{"formula": "FrCs3Cl4", "sg": "Cmmm", "xc": "ML-HSE06", "predicted minimum direct band gap [eV]": 6.02}
{"formula": "C13H14BrNO4", "sg": "C2", "xc": "ML-HSE06", "predicted minimum direct band gap [eV]": 4.66}
{"formula": "C26H18As8P6", "sg": "P-1", "xc": "ML-HSE06", "predicted minimum direct band gap [eV]": 2.77}
{"formula": "BaHfAs2O8", "sg": "P-3", "xc": "ML-r²SCAN", "predicted minimum direct band gap [eV]": 5.07}
{"formula": "CdK2GeSeS3", "sg": "Pmn21", "xc": "ML-HSE06", "predicted minimum direct band gap [eV]": 3.20}
{"formula": "In7RhSnO8", "sg": "F-43m", "xc": "ML-r²SCAN", "predicted minimum direct band gap [eV]": 0.75}
{"formula": "NiMgGeO4", "sg": "Cmcm", "xc": "ML-HSE06", "predicted minimum direct band gap [eV]": 4.21}
{"formula": "AlLiCs2F6", "sg": "Fm-3m", "xc": "ML-HSE06", "predicted minimum direct band gap [eV]": 9.27}
{"formula": "YLaS4", "sg": "P-3", "xc": "ML-HSE06", "predicted minimum direct band gap [eV]": 2.52}
{"formula": "Rb2LaPuTe4", "sg": "P2/m", "xc": "ML-HSE06", "predicted minimum direct band gap [eV]": 1.98}
{"formula": "VCsK2Cl6", "sg": "P-1", "xc": "ML-HSE06", "predicted minimum direct band gap [eV]": 3.09}
{"formula": "CsBa2GeAs3", "sg": "Ama2", "xc": "ML-HSE06", "predicted minimum direct band gap [eV]": 1.14}